To the reader: each result here is what a machine-learned model estimates the named functional would give, not a calculation or measurement. Some random noise has been added.

Checked the ML-predicted r2SCAN best-site segregation energy (interface minus semiconductor interior) for an extra C atom between lattice sites at the buried interface of AgZn (relaxed from COD 9008800)-covered Si(111) (remark: an idealized interface) and got about -1.83 eV.
The neutral complex binding energy obtained with ML-predicted HSE06 for a pair of adjacent defects in In2O3 comprising substitutional H on the O site and the Cl_O substitutional defect is about 0.6 eV.
This section concerns a pair of adjacent defects in SiGe, ordered as zinc blende (the real alloy is random) comprising substitutional In on the Ge site and Br on the Si sublattice, whose pair binding strength (energy by which the neutral pair lies below its separate neutral constituents) in ML-predicted HSE06 is 2.3 eV.
For Ba(110) on B-ended aluminium diboride-type VB2(0001) with 10.0 atoms of F per square nanometre trapped beneath the film (remark: this method has passed no lab check, and failed one on pairs that react), the impurity-modified work of separation expected from ML-predicted r2SCAN+rVV10 is 2.8 J/m².
Going by ML-predicted HSE06, the pair dissociation energy (energy needed to split the neutral pair into isolated neutral defects) for a single Sr atom replacing Si with a single Cd atom replacing Si as its nearest neighbour in Si should be 1.7 eV.
For SiGe, ordered as zinc blende (the real alloy is random) with Bi substituting for Ge sitting right next to the Cu interstitial, ML-predicted HSE06 gives the defect-pair binding energy (all species neutral, positive for attraction) as about 0.4 eV.
Property: neutral complex binding energy; system: substitutional Si on the Se site and interstitial Cu in adjacent positions in the ZnSe lattice; ML-predicted HSE06 value: 2.80 eV.
Entry for Ba occupying one La site in the first coordination shell of Ta occupying one La site in hexagonal La2O3: ML-predicted HSE06 pair stabilization energy (energy saved by combining two neutral defects into a neutral complex) = about 4.2 eV.
In this work, the association energy (energy released on pairing, with all species neutral) for Ni occupying one Zn site in the first coordination shell of S at a site normally held by O in ZnO (P63mc) at the ML-predicted HSE06 level is 0.71 eV.
With ML-predicted HSE06, the binding energy (drop in energy from two distant neutral defects to one neutral pair) for the first-neighbour pair formed by substitutional Ni on the Sc site and one C atom in place of a host O atom in bixbyite Sc2O3 is 2.0 eV.
Turning to a single Ni interstitial sitting between the amorphous Hf0.7Al0.3O1.59N0.18 film and the SiGe(001) surface (remark: an idealized interface; a learned potential made the glass), the ML-predicted r2SCAN minimum segregation energy (interface minus semiconductor interior, at the most favourable site) amounts to about 0.2 eV.
ML-predicted HSE06 predicts the trapping energy (energy released when the neutral cluster binds one more neutral interstitial) for interstitial Co held at a vacant site bordered by three In in substitutional positions in silicon to be 1.4 eV.
The ML-predicted HSE06 value of the defect-pair binding energy for the first-neighbour pair formed by Pd substituting for Ca and the Ca vacancy in fluorite CaF2 (remark: all defects neutral) is about 5.69 eV.
For the nearest-neighbour pair of Na on the Si sublattice and one Sr atom in place of a host Si atom in SiGe (F-43m) (remark: all defects neutral), the pair binding energy at the ML-predicted HSE06 level of theory is about 2.26 eV.
[ML-predicted HSE06] The pairing energy (isolated neutral defects minus neutral pair, positive if bound) for the 1NN complex of a single Ag atom replacing Ge with substitutional W in germanium is about 0.5 eV.
Going by ML-predicted HSE06, the interstitial trapping energy (energy before capture minus energy after, neutral charge states throughout) for the complex formed when one Ru atom in an interstitial position joins the dopant-decorated vacancy Ga3V in germanium should be 3.2 eV.
With exchange and correlation described by ML-predicted r2SCAN, the segregation energy (best interface site versus semiconductor bulk, negative values favour pile-up) for a single W interstitial where Pb (fcc) meets SiGe(110) (remark: an idealized interface) is -0.9 eV.
